Estimated by a model fitted to DFT

{"formula": "P-3m1 SrMg2As2(0001) on Cmcm BaZnOS(010)", "xc": "ML-predicted r2SCAN+rVV10", "W_sep [J/m2]": 0.54}
{"formula": "AuCu3-type TmIn3(111) on monoclinic Nb2O5(100)", "xc": "ML-predicted r2SCAN+rVV10", "remark": "this method failed a lab check: work of separation", "W_sep [J/m2]": 1.12}
{"formula": "orthorhombic PtGe2(010) on bcc Li(111)", "xc": "ML-predicted r2SCAN+rVV10", "W_sep [J/m2]": 2.09}
{"formula": "hexagonal YCuO2(10-10) on α-SrBr2(100)", "xc": "ML-predicted r2SCAN+rVV10", "W_sep [J/m2]": 1.03}